Estimated by a model fitted to DFT

* m-hafnia, W_Hf–C_O pair: ML-estimated HSE (remark: shallow levels aren't counted) acceptor ionization energy (0/-1) 3.77 eV
* HfZrO4 (space group Pc), In on Zr's site next to Ta on Hf's site, an ordered alloy: surrogate HSE (remark: shallow levels aren't counted) (-1/-2) defect level above the top of the valence band 5.21 eV
* 4H-SiC (space group P63mc), Ga on Si's site next to Pt on C's site: ML-predicted HSE (remark: shallow levels aren't counted) (+1/0) defect level above the top of the valence band 1.33 eV